Compound; Symmetry; Case; Method; Remark; Result
AlGaN₂(101̄0) with an ErSi overlayer; -; -; ML-r2SCAN with HSE06 band edges; "this method failed a lab check; 4f levels left out"; electron barrier 1.74 eV
Ba₂O₃Sr; Immm, #71; La_Sr, at the chemical potential limit most favorable to the defect; ML-r2SCAN with HSE06 band edges; further charges may be stable; formation energy with Fermi level in mid gap -1.71 eV
Ag₂I₆Te; P1̄, #2; -; ML-HSE06; -; estimated band gap 1.89 eV
melt-quenched amorphous W₄₇Ni₄₁Ir₁₂; -; -; ML-r2SCAN; "a learned potential made the glass; the modulus is about 15% above a fully relaxed glass's"; Young's modulus 192 GPa